Estimates, from a fitted model

For each compound: ML-estimated photoemission threshold [eV]; ML-estimated characteristic Debye temperature [K]; ML-estimated formation enthalpy [eV/atom]; ML-estimated highest phonon frequency [THz]; ML-estimated volume per atom [Å³]
Zr0.75Hf0.25Br2.87: 5.64, 151, -1.62, 8.2, 31.0
PdSnSe3: 5.87, 167, -0.41, 7.5, 24.8
TiGd2CaO6: 6.79, 460, -3.62, 21, 12.81
InO (indium(II) oxide): 5.82, 274, -1.59, 15, 17.51
TeF2: 7.12, 200, -1.66, 15, 18.07
C2Hf3Mn2N8: 5.37, 362, -0.95, 56, 12.33
PdBr4: 6.82, 130, -0.26, 8.4, 28.5
Bi2AlTe2BrF4: 6.08, 183, -1.80, 14, 22.4